| Compound | Symmetry | System | Method | Change of net moment [μB] |
|---|---|---|---|---|
| orthorhombic BeZnO2 | Pmc21 | neutral zinc vacancy, zinc-rich environment | ML-r2SCAN meta-GGA | 2.05 |